Predictions of a model fitted to DFT for real and hypothetical materials (not simulated directly):

Formula; Space group; Case; Functional; Remark; Result
Ba2Ho(BO3)2Cl; P21/m; -; ML-HSE06; -; ε_∞ 3.0
Fr3CsCu2Hg2Br3Cl9; P-1; -; ML-r2SCAN+rVV10; -; effective mass of electrons 14 m_e
LiCaSc3GeS4; Cm; (010) surface; ML-r²SCAN; -; ionisation energy 4.1 eV
GaScAs2; I-42d; temperature: 300; ML-r²SCAN; -; average lattice thermal conductivity κ_L at 300 K without isotope scattering (Boltzmann transport equation, r2SCAN) 6 W/m·K
Zr2GaSi5C; Pmma; -; ML-r²SCAN; -; plasma frequency 3.8 eV
NpOBr4; I4/m; -; ML-HSE06; -; estimated bandgap energy 1.6 eV
Zr4Si12CN3; R-3m; neutral missing C atom, in the carbon-rich limit; ML-r²SCAN; -; energy of formation 1.4 eV
ML WSi2N4 supported on tantalum nitride (100); -; -; ML-r2SCAN+rVV10 with HSE06 band edges; this method failed a lab check; Φ_Bn 0.1 eV
Cr2Br3Cl3; R3; -; ML-HSE06; -; estimated bandgap energy 2.9 eV
PbTi3O7; P21/m; Al atom occupying a Ti lattice site; ML-HSE06; further charges may be stable; E(0/-) - E_VBM 0.4 eV
a-Nb2O5–HfO2–BaO (61.3 mol% Nb2O5, 24.2 mol% HfO2, 14.5 mol% BaO); -; -; ML-r2SCAN+rVV10; a learned potential made the glass; density (d) 5.0 g/cm3
MnSn2O6; R-3m; T = 300 K; ML-r2SCAN+U; -; monoisotopic lattice thermal conductivity 30 W/m·K
Ag(NH3)CN; Pbcm; -; ML-r²SCAN; -; G 8 GPa
4H-SiC covered by a-Al0.7Ga0.3O0.91N0.39; -; -; ML-r2SCAN with hybrid band edges; "a learned potential made the glass; this method failed a lab check"; CBM of Al0.7Ga0.3O0.91N0.39 relative to 4H-SiC -0.1 eV
Ba3SrZr3Al6O19; Cm; -; ML-LDA; -; estimated bandgap energy 4.3 eV
a-Y2O3–Al2O3–SiO2–Sc2O3 (45 mol% Y2O3, 30.3 mol% Al2O3, 16.5 mol% SiO2, 8.3 mol% Sc2O3); -; -; an ML model of a learned potential; -; mass per unit volume 4.2 g/cm3
PdSeO4; Pmc21; (010) surface, from the bulk band edges; ML-HSE06; -; ionisation energy 8.9 eV
Ga2SnSiS6; Fdd2; -; ML-r2SCAN+rVV10; -; m_h* 2.6 m_e
Ca2Sb2O7; Imma; Pm atom occupying a Ca lattice site, optimal growth conditions for forming the defect; ML-r2SCAN with HSE06 band edges; further charges may be stable; formation energy for E_F in the middle of the band gap -1.1 eV
ZrO2Sn5; I4/mmm; -; ML-r²SCAN; -; G 25 GPa
CsC2N5; C2/c; (11-3) surface; ML-r²SCAN; -; surface energy σ 0.1 J m⁻²
lithium(100) on top of K2HgO2(001); -; -; ML-r2SCAN+rVV10; this method failed a lab check; work of interfacial separation 1.2 J m⁻²
In0.0625Ga0.9375As0.125Sb0.875/Hg0.4375Zn0.5625Se0.8125Te0.1875 heterostructure on a (001) InP substrate; -; -; ML-HSE06 with spin–orbit coupling; this method failed a lab check; CBM of Hg0.4375Zn0.5625Se0.8125Te0.1875 relative to In0.0625Ga0.9375As0.125Sb0.875 -0.8 eV
Y4Mo2O; I4/mmm; (112) surface plane; ML-r²SCAN; -; work function 3.1 eV